Surrogate-model predictions

Formula & Theory & Remark & Separation work [J m-2] \\
\hline
Pnma Cr3C2(001) on I-42m Ag2ZnSnS4(001) & estimated r²SCAN+rVV10 & this method failed a lab check: work of separation & 2.72 \\
Pmn21 WTe2(001) on Pm-3m TiRu(110) & estimated r²SCAN+rVV10 & - & 1.73 \\